Machine-learning estimates, not calculations

## 3C-silicon carbide, Ge at the Si position next to Ge at the Si position ($\mathrm{Ge_{Si}}$–$\mathrm{Ge_{Si}}$)
ML-predicted HSE06 results
E$_{bind}$ (positive = bound) for $\mathrm{Ge_{Si}}^{0}$ + $\mathrm{Ge_{Si}}^{0}$ ⇌ ($\mathrm{Ge_{Si}}$–$\mathrm{Ge_{Si}}$)$^{0}$: -0.06 eV